indium arsenide–In0.3125Al0.4375Ga0.25Sb heterointerface grown on GaSb(001) by ML-HSE06 + spin-orbit coupling (remark: this method failed a lab check) -> valence band lineup (InAs measured from In0.3125Al0.4375Ga0.25Sb) -0.53 eV